Machine-learning estimates, not calculations

ScAl3 (110) [Pm-3m]/Zr5Te6 (10-11) [P-3m1] junction; surrogate r2SCAN+rVV10; W_sep 1.3 J/m²
Cu3NbSe4 (110) [P-43m]/PrScO3 (001) [Pnma] junction; surrogate r2SCAN+rVV10; W_sep 1.1 J/m²
Tc (0001) [P63/mmc]/MoC (11-20) [P-6m2] junction; surrogate r2SCAN+rVV10; W_sep 4.9 J/m²
TiAl3 (112) [I4/mmm]/CuAu3 (111) [Pm-3m] junction; surrogate r2SCAN+rVV10; W_sep 3.1 J/m²
ScPd3 (100) [Pm-3m]/Ni3P (110) [I-4] junction; surrogate r2SCAN+rVV10; W_sep 3.1 J/m²
interface between Hf (0001) and Sn-ended Zr2SnC (0001); surrogate r2SCAN+rVV10 (remark: this method has passed no lab check, and failed one on pairs that react); W_sep 3.5 J/m²
AlN (0001)B [P63mc]/6H SiC (0001)B junction; surrogate r2SCAN+rVV10; W_sep 4.1 J/m²
R-3m HgIn(01-12) on Fm-3m Cs2TeBr6(111); surrogate r2SCAN+rVV10 (remark: this method failed a lab check: work of separation); W_sep 0.3 J/m²
Fd-3m ZrW2(111) on P21 Te2O5(001); surrogate r2SCAN+rVV10 (remark: this method failed a lab check: work of separation); W_sep 5.4 J/m²
Ti (10-11) [P63/mmc]/RuB2 (001) [Pmmn] junction; surrogate r2SCAN+rVV10; W_sep 5.6 J/m²
Pd2Si (10-10) [P-62m]/RbCaF3 (110) [Pm-3m] junction; surrogate r2SCAN+rVV10 (remark: this method failed a lab check: work of separation); W_sep 0.7 J/m²
CoGe2 (110) [Cmce]/BaSnO3 (100) [Pm-3m] junction; surrogate r2SCAN+rVV10 (remark: this method failed a lab check: work of separation); W_sep 1.6 J/m²
CaGa4O7 (100) [C2/c]/La2O2S (0001) [P-3m1] junction; surrogate r2SCAN+rVV10; W_sep 1.7 J/m²
Cu (100) [Fm-3m]/LaNi2 (100) [Fd-3m] junction; surrogate r2SCAN+rVV10; W_sep 3.3 J/m²
Os (0001) [P63/mmc]/SnSb2Te4 (0001) [R-3m] junction; surrogate r2SCAN+rVV10 (remark: this method failed a lab check: work of separation); W_sep 1.9 J/m²
Bi2Ru2O7 (110) [Fd-3m]/Rb2TeCl6 (110) [Fm-3m] junction; surrogate r2SCAN+rVV10 (remark: this method failed a lab check: work of separation); W_sep 0.6 J/m²
P42/mnm Ti2N(110) on P63/mmc Ti(10-10); surrogate r2SCAN+rVV10; W_sep 4.6 J/m²
Ni3Sn4 (20-1) [C2/m]/Ir2Si (001) [Pnma] junction; surrogate r2SCAN+rVV10; W_sep 3.1 J/m²
Pt (110) [Fm-3m]/Ni3Sn4 (100) [C2/m] junction; surrogate r2SCAN+rVV10; W_sep 4.1 J/m²
Ni(111) on Ti-ended Ti2GaC(0001) (211 MAX structure); surrogate r2SCAN+rVV10 (remark: this method has passed no lab check, and failed one on pairs that react); W_sep 5.4 J/m²
V5Si3 (110) [I4/mcm]/Ni3P (101) [I-4] junction; surrogate r2SCAN+rVV10; W_sep 4.2 J/m²
Fm-3m Cu(110) on P-62m SrP(10-10); surrogate r2SCAN+rVV10 (remark: this method failed a lab check: work of separation); W_sep 1.9 J/m²
Ta2AlC (0001) [P63/mmc]/Ga2Te5 (101) [I4/m] junction; surrogate r2SCAN+rVV10 (remark: this method failed a lab check: work of separation); W_sep 3.1 J/m²
Pnnm InS(010) on Fm-3m Li2S(111); surrogate r2SCAN+rVV10; W_sep 0.4 J/m²
Fm-3m Be2C(111) on I41/amd CaCrO4(110); surrogate r2SCAN+rVV10; W_sep 1.3 J/m²
CoAl(110) on B-ended W2B(001) (CuAl2 structure); surrogate r2SCAN+rVV10 (remark: this method has passed no lab check, and failed one on pairs that react); W_sep 4.3 J/m²
Fm-3m DyH2(111) on P63mc ZnO(0001)B; surrogate r2SCAN+rVV10 (remark: this method failed a lab check: work of separation); W_sep 2.6 J/m²
Ba2ZrO4 (001) [I4/mmm]/BaMgF4 (010) [Cmc21] junction; surrogate r2SCAN+rVV10; W_sep 0.7 J/m²
Ga2O3 (0001) [R-3c]/CaI2 (0001) [P-3m1] junction; surrogate r2SCAN+rVV10; W_sep 0.3 J/m²
YZn (100) [Pm-3m]/HfTe2 (0001) [P-3m1] junction; surrogate r2SCAN+rVV10; W_sep 1.7 J/m²
SrHg (100) [Pm-3m]/LaSF (001) [P4/nmm] junction; surrogate r2SCAN+rVV10 (remark: this method failed a lab check: work of separation); W_sep 1.1 J/m²
NiSb2 (010) [Pnnm]/HoS (100) [Fm-3m] junction; surrogate r2SCAN+rVV10; W_sep 1.2 J/m²